{"formula": "amorphous Hf46Ta44Zr10 oxide", "xc": "ML-r²SCAN with HSE06's shift", "remark": "a learned potential made the glass; this method failed a lab check", "estimated Tauc-plot optical bandgap [eV]": 4.84}
{"formula": "Sc6In9Ir3Pt46", "sg": "P4/mmm", "xc": "ML-r2SCAN meta-GGA", "shear modulus [GPa]": 82}
{"formula": "crystalline W3ZrC4 on amorphous HfO2", "xc": "ML-r2SCAN meta-GGA", "remark": "a learned potential made the glass; this method failed a lab check", "effective work function [eV]": 4.05}
{"formula": "La24Al7RhO48", "sg": "Cm", "case": "interstitial O", "xc": "ML-r²SCAN with HSE06 band edges", "remark": "further charges may be stable", "(0/−1) defect level above the top of the valence band [eV]": 1.02}
{"formula": "lanthanum chromium selenide LaCrSe₂", "sg": "R3m", "xc": "ML-HSE06 hybrid DFT", "estimated electronic band gap [eV]": 0.00}
{"formula": "Ca6Ni3Rh3Bi4Sb2", "sg": "Pmm2", "xc": "ML-r2SCAN meta-GGA", "incompressibility [GPa]": 68}
{"formula": "N-terminated diamond(111)/ZrGe interface", "xc": "ML-r2SCAN meta-GGA", "interfacial energy per unit area (γ_int) [J/m2]": 3.86}
{"formula": "strontium carbide Sr₂C₃", "sg": "C2/m", "xc": "ML-HSE06 hybrid DFT", "estimated electronic band gap [eV]": 1.66}
{"formula": "melt-quenched amorphous As₃₁Si₂₄Te₄₅", "xc": "ML-r²SCAN+rVV10", "remark": "a learned potential made the glass", "density (d) [g cm⁻³]": 4.58}
{"formula": "Er3CoN", "sg": "Pnma", "case": "neutral N vacancy, N-rich", "xc": "ML-r2SCAN meta-GGA", "defect formation enthalpy ΔH_f [eV]": 4.07}
{"formula": "Zr₂O₉As₂", "sg": "C2/m", "xc": "ML-HSE06 hybrid DFT", "estimated electronic band gap [eV]": 6.16}
{"formula": "Zn16PdPt3S19", "sg": "P-1", "xc": "ML-HSEsol", "remark": "without LO-TO splitting", "top zone-centre optical mode [cm^-1]": 396}